Task: estimate the ML-HSE06 + spin-orbit coupling result for the InAs/InP₀.₁₈₇₅As₀.₈₁₂₅ heterojunction on a (110) InAs substrate (remark: this method failed a lab check).
Answer: electron barrier from the first layer into the second 0.06 eV

Q: What does ML-r²SCAN+rVV10 give for melt-quenched amorphous Al₂O₃-GeO₂-SiO₂-Ga₂O₃ (38 mol% Al₂O₃, 9.9 mol% SiO₂ and 2.8 mol% Ga₂O₃, balance GeO₂) (remark: a learned potential made the glass)?
A: The Young's modulus is 111 GPa.

Task: estimate the ML-r²SCAN+rVV10 result for melt-quenched amorphous ZrO₂-GeO₂-Y₂O₃ (39.6 mol% GeO₂ and 7 mol% Y₂O₃, balance ZrO₂) (remark: a learned potential made the glass).
Answer: Young's modulus 109 GPa

Task: estimate the ML-r²SCAN result for SnCoGe (space group P4/nmm).
Answer: predicted band gap 0.00 eV

Q: What does ML-r²SCAN+rVV10 give for Bi₂Ca₅Te₂S₆ (space group P3̄m1) (remark: without LO-TO splitting)?
A: The highest zone-center phonon frequency is 321 cm-1.

Q: What does ML-r²SCAN give for TiY deposited on a-Al₂O₃, with 2 O/nm² at the interface (remark: a learned potential made the glass; this method failed a lab check)?
A: The effective work function is 3.32 eV.

Q: What does ML-r²SCAN give for the neutral V_{Y} defect in CrY₃S₆ (space group Pnnm) (yttrium chemical potential at its upper limit)?
A: The formation energy is 7.70 eV.

Q: What does ML-r²SCAN+rVV10 give for the (110) surface of HgGaAlGeAs4 (space group I-4)?
A: The ionization energy is 5.24 eV.

Task: estimate the ML-r²SCAN result for the Si(111)–NbPt₂ interface, with interfacial Be.
Answer: interface energy 0.03 J/m²

Task: estimate the ML-r²SCAN result for Au₂Rb₂SeS (space group Amm2) (at T = 300 K).
Answer: isotopically pure lattice thermal conductivity 0.64 W/(m K)

Q: What does ML-r²SCAN+rVV10 with HSE06 band edges give for the 1L MoSi₂N₄/Pt(111) interface (remark: this method failed a lab check)?
A: The electron barrier is 1.39 eV.

Q: What does ML-r²SCAN give for the (001) surface of AgCu2TaS4 (space group P-42m)?
A: The ionization energy is 4.30 eV.

Task: estimate the ML-HSE06 + spin-orbit coupling result for InP/In0.0625Al0.9375As on GaSb(110) (remark: this method failed a lab check).
Answer: hole barrier from the first layer into the second -0.10 eV

Task: estimate the ML-r²SCAN result for Ni₈Mg₂Th₇N₆(210) surface (space group Fm3̄m).
Answer: work function 2.94 eV

Q: What does ML-r²SCAN give for SnHf₈Mo₈Ag₇Te₃₂(111) surface (space group Fmm2)?
A: The surface energy is 0.47 J/m2.

Q: What does ML-r²SCAN give for the (011) surface of BaZr5O11 (space group P21/c)?
A: The ionization energy is 6.11 eV.